Approximate values: calculated results with some random noise added.

Note that the approximate hybrid DFT (HSE06) metastable transition level ε(1+/0) measured from the VBM for the (Ge_La + Hf_La) complex in A-type La2O3 (remark: the host may rearrange around Ge_La–Hf_La(0)) is about 2.40 eV.
In this work, the metastable transition level ε(2-/3-) measured from the VBM for the (Mg_Zn + V_Ga) complex in InGaZnO4 (P2/m, alloy with ordered site occupancy) at the approximate PBE0 level is about 2.31 eV.
Entry for the (W_In + O_i) complex in cubic In2O3: approximate DFT (r2SCAN) metastable transition level ε(3+/2+) measured from the VBM = 0.10 eV.
Approximate DFT (r2SCAN) puts the metastable transition level ε(1+/0) measured from the VBM for the (As_Ge + As_Ge) complex in tetragonal GeO2 at about 1.71 eV.
The approximate hybrid DFT (HSE06) metastable transition level ε(5+/4+) measured from the VBM for the (N_O + S_O) complex in monoclinic HfO2 (remark: N_O–S_O(+5) may not be converged; a level of N_O–S_O may be missing) is about 1.9 eV.
For interstitial H next to interstitial H in wurtzite AlN (P63mc), the metastable transition level ε(0/1-) measured from the VBM expected from approximate DFT (r2SCAN) is 4.7 eV.
If you need the metastable transition level ε(0/1-) measured from the VBM for Si on Ga's site next to a vacancy of Ga in InGaZnO4 (P2/m, an ordered alloy) (remark: Si_Ga–v_Ga can rearrange into a lower defect), approximate DFT (r2SCAN) gives -0.26 eV.
With the approximate DFT (r2SCAN) functional, the metastable transition level ε(1-/2-) measured from the VBM for the (C_N + Li_Ga) complex in GaN (remark: C_N–Li_Ga can rearrange into a lower defect) works out to 0.62 eV.
For the (W_Hf + V_Hf) complex in ordered Hf0.5Zr0.5O2 (Pc, alloy with ordered site occupancy) (remark: some electrons of W_Hf–v_Hf(-7) may be the host's own; W_Hf–v_Hf(-7) may not be converged; W_Hf–v_Hf can rearrange into a lower defect; a level of W_Hf–v_Hf may be missing), approximate DFT (r2SCAN) gives the metastable transition level ε(6-/7-) measured from the VBM as about 4.4 eV.
For a system consisting of the (B_Al + V_Al) complex in AlN (remark: B_Al–v_Al can rearrange into a lower defect), the approximate hybrid DFT (HSE06) metastable transition level ε(2+/1+) measured from the VBM is 0.1 eV.
Result for Ti on Hf's site next to interstitial O in HfO2 (Pca21), approximate hybrid DFT (HSE06) level, metastable transition level ε(1+/0) measured from the VBM: about 1.13 eV.
For the metastable transition level ε(7+/6+) measured from the VBM for C on Al's site next to C on O's site in alpha-Al2O3 (R-3c) (remark: the host may rearrange around C_Al–C_O(+7); C_Al–C_O(+7) may not be converged; a level of C_Al–C_O may be missing), the approximate DFT (r2SCAN) value is 1.7 eV.
Within approximate hybrid DFT (HSE06), the metastable transition level ε(1-/2-) measured from the VBM for Zr on La's site next to interstitial H in hexagonal La2O3 (P-3m1) comes to 4.63 eV.
For the (N_O + Zr_La) complex in A-La2O3 (remark: the host may rearrange around N_O–Zr_La(+5); N_O–Zr_La(+5) may not be converged), the metastable transition level ε(5+/4+) measured from the VBM expected from approximate PBE0 is 1.7 eV.
Question: For the (F_O + Sr_Hf) complex in monoclinic HfO2, what is the metastable transition level ε(0/1-) measured from the VBM in approximate DFT (r2SCAN)? Answer: about -0.08 eV.
